Neural-network predictions (not calculations):

formula  symmetry  case  method  remark  result
LaYGa2O6  I-4  Zn_Ga center, at the chemical potential limit most favorable to the defect  ML-r2SCAN with HSE06 band edges  further charges may be stable  ΔHf (EF = E_VBM + Eg/2) 0.29 eV
Sr4GeS5  I4/mmm  -  ML-r2SCAN meta-GGA  -  average electron effective mass 0.269 m₀